Estimates for ideal, clean interfaces

When Pm-3m Ni3Ge(111) on I4/mmm WSi2(101) is calculated with surrogate r2SCAN+rVV10, the ideal work of separation is 3.8 J/m². We ran surrogate r2SCAN+rVV10 on the orthorhombic Co2Si(100)/tetragonal TiSb2(101) interface and found that its ideal work of separation is 3.6 J/m². We ran surrogate r2SCAN+rVV10 on the cubic NbO(110)/orthorhombic NbB(001) interface and found that its ideal work of separation is 3.4 J/m². We ran surrogate r2SCAN+rVV10 on the bcc Na(110)/trigonal Ti3O(0001) interface and found that its ideal work of separation is 1.3 J/m².